## 1L Sb₂Te₃/TaSe₂ interface
ML-r²SCAN+rVV10 with HSE06 band edges results
remark: this method failed a lab check
electron barrier height: 0.6 eV

## WMo2Se4S2 in Pc
ML-r²SCAN+rVV10 results
remark: without LO-TO splitting
ω_max(Γ): 432 cm⁻¹

## (201) Mn₈SeS surface in C2/m, #12
an ML model of the study of adsorption in HSE06+D4 (starting from r²SCAN's structures) results
E_ads(S) from HSE06+D4: -2.2 eV

## Te₀.₇₂Se₀.₁₄Ge₀.₁Si₀.₀₄ glass
ML-HSE06 hybrid DFT results
remark: a learned potential made the glass
estimated band gap (tail states excluded): 1.4 eV

## (123̄2) thallium hexafluoroantimonate surface in R3̄, #148
ML-r²SCAN+rVV10 results
E_surf: 0.2 J/m2

## (100) SnMnB surface in P2₁3, #198
ML-r2SCAN meta-GGA results
electron work function: 4.3 eV

## LiHf(HF2)F4 in C2/c
ML-HSEsol results
formation energy: -3.3 eV/atom

## Al₄B₆O₁₅ in R3, #146, Mg substituting for Al
ML-DD-RSH-CAM results
remark: further charges may be stable
(0/−) defect level above the top of the valence band: 2.7 eV